{"formula": "Os(0001) on top of Ca-terminated CaZrO3(010)", "xc": "ML-r2SCAN+rVV10", "interfacial spacing d [Å]": 2.33}
{"formula": "Bi(0001) on ZrN(110) (rock salt structure)", "xc": "ML-r2SCAN+rVV10", "interfacial spacing d [Å]": 2.58}
{"formula": "Pb(001) on top of VB(101)", "xc": "ML-r2SCAN+rVV10", "interfacial spacing d [Å]": 1.94}
{"formula": "Zn(0001) on top of polar orthorhombic hafnia-structured HfO2(110)", "xc": "ML-r2SCAN+rVV10", "interfacial spacing d [Å]": 2.34}
{"formula": "Li(110) on top of NiSi(011)", "xc": "ML-r2SCAN+rVV10", "interfacial spacing d [Å]": 1.41}
{"formula": "Cu(111) on top of Al-terminated AlB2(10−14)", "xc": "ML-r2SCAN+rVV10", "interfacial spacing d [Å]": 1.59}
{"formula": "Ag(111) on top of Ca-terminated CaZrO3(010)", "xc": "ML-r2SCAN+rVV10", "interfacial spacing d [Å]": 2.58}
{"formula": "Au(111) on top of ZrSi(210)", "xc": "ML-r2SCAN+rVV10", "interfacial spacing d [Å]": 1.88}
{"formula": "Rh(001) on top of LaAlO3(10−10)", "xc": "ML-r2SCAN+rVV10", "interfacial spacing d [Å]": 1.57}
{"formula": "Re(0001) on top of SrO-terminated SrTiO3(001)", "xc": "ML-r2SCAN+rVV10", "interfacial spacing d [Å]": 2.50}
{"formula": "W(110) on top of MgSiN2(100)", "xc": "ML-r2SCAN+rVV10", "interfacial spacing d [Å]": 1.98}
{"formula": "Fe(110) on top of NbSi2(11−21)", "xc": "ML-r2SCAN+rVV10", "interfacial spacing d [Å]": 1.84}
{"formula": "Fe(110) on NbO(110) (niobium monoxide structure)", "xc": "ML-r2SCAN+rVV10", "interfacial spacing d [Å]": 1.78}
{"formula": "CuZn(110) on Al2O3(11−20) (corundum structure)", "xc": "ML-r2SCAN+rVV10", "interfacial spacing d [Å]": 1.93}
{"formula": "Sr(001) on Li2SiO3(100) (lithium metasilicate structure)", "xc": "ML-r2SCAN+rVV10", "interfacial spacing d [Å]": 2.36}
{"formula": "Os(0001) on top of CoSi(001)", "xc": "ML-r2SCAN+rVV10", "interfacial spacing d [Å]": 1.98}
{"formula": "Al(001) on top of YTaO4(−111)", "xc": "ML-r2SCAN+rVV10", "interfacial spacing d [Å]": 1.61}
{"formula": "Cu3Au(111) on top of Hf-terminated SrHfO3(010)", "xc": "ML-r2SCAN+rVV10", "interfacial spacing d [Å]": 2.20}
{"formula": "Al(001) on top of Mo2N(001)", "xc": "ML-r2SCAN+rVV10", "interfacial spacing d [Å]": 2.03}
{"formula": "Mg(0001) on top of rutile-structured SiO2(100)", "xc": "ML-r2SCAN+rVV10", "interfacial spacing d [Å]": 2.83}
{"formula": "W(110) on Sc2Si2O7(111) (thortveitite structure)", "xc": "ML-r2SCAN+rVV10", "interfacial spacing d [Å]": 1.72}
{"formula": "Zn(0001) on top of TiB(210)", "xc": "ML-r2SCAN+rVV10", "interfacial spacing d [Å]": 1.78}
{"formula": "Rh(111) on top of Ti2N(101)", "xc": "ML-r2SCAN+rVV10", "interfacial spacing d [Å]": 1.87}
{"formula": "Pt(111) on top of MoN(10−10)", "xc": "ML-r2SCAN+rVV10", "interfacial spacing d [Å]": 1.84}